These calculated values have been blurred a little, so none is exact.

Method: approximate r²SCAN; property: upper-bound migration barrier for 3D percolation; structure: hafnium hopping between interstitial positions in wurtzite BeO (P6$_3$mc, hexagonal, charge state +2); value: 2.5 eV.
Approximate r²SCAN puts the upper-bound migration barrier for 3D percolation for vacancy-mediated nitrogen diffusion on the oxygen sublattice in polar orthorhombic HfO$_2$ (Pca2$_1$, orthorhombic, charge state +1) at 2.00 eV.
Next is La migration by the interstitial mechanism in GeO2 (P3121, α-quartz, charge +3), where approximate r²SCAN puts the upper-bound migration barrier for 3D percolation at about 2.1 eV.
In approximate r²SCAN, the upper-bound migration barrier for 2D percolation within the (2 0 $\bar{1}$) plane associated with vanadium hopping between interstitial positions in θ-Al$_2$O$_3$ (C2/m, monoclinic, charge state +2, unpaired electrons: 3) (remark: r2SCAN's barrier changed by +0.36 eV from the smaller supercell to the larger, so it may not be converged in the cell's size; By the program's test, r2SCAN's top is a crossing of two electronic states, and not a smooth saddle) is 1.7 eV.
Within the approximate r²SCAN approximation, the upper-bound migration barrier for 2D percolation within the (0 0 1) plane for hydrogen hopping between interstitial positions in β-Ga$_2$O$_3$ (C2/m, monoclinic, charge state +1) takes the value about 0.89 eV.
The approximate r²SCAN result for the upper-bound migration barrier for 3D percolation of vanadium hopping between interstitial positions in zircon-type ZrSiO$_4$ (I4$_1$/amd, tetragonal, charge state +2, unpaired electrons: 3) is about 3.15 eV.
For a system consisting of In migration by the interstitial mechanism in Al2O3 (C2/m, θ-phase, charge +3) (remark: The r2SCAN search in the smaller supercell gave a path whose top lies 0.5 eV above this path's highest saddle in that same cell; In r2SCAN a form with the displaced host atom further from the guest, or the host further rearranged, lies up to 0.5 eV below the lowest compact form; The r2SCAN search in 100 sites also met a path whose top is at only about 0.8 eV), the approximate r²SCAN upper-bound migration barrier for 3D percolation is 1.76 eV.
We consider carbon hopping between interstitial positions in hexagonal BN (P6$_3$/mmc, hexagonal, charge state 0, unpaired electrons: 2), for which the approximate r²SCAN upper-bound migration barrier for 3D percolation is about 2.60 eV.
The approximate r²SCAN upper-bound migration barrier for 3D percolation for gallium hopping between interstitial positions in α-quartz GeO$_2$ (P3$_1$21, trigonal, charge state +3) is about 1.51 eV.
The upper-bound migration barrier for 2D percolation within the (0 1 0) plane that approximate r²SCAN assigns to bromine hopping between interstitial positions in ordered ferroelectric Hf$_{0.5}$Zr$_{0.5}$O$_2$ (Pc, monoclinic, charge state -1) (remark: In r2SCAN a form with the displaced host atom further from the guest, or the host further rearranged, lies up to 0.6 eV below the lowest compact form) is about 1.14 eV.
At the approximate r²SCAN level, the upper-bound migration barrier for 3D percolation for vacancy-mediated copper diffusion on the nickel sublattice in orthorhombic NiSi (Pnma, orthorhombic) is 2.73 eV.
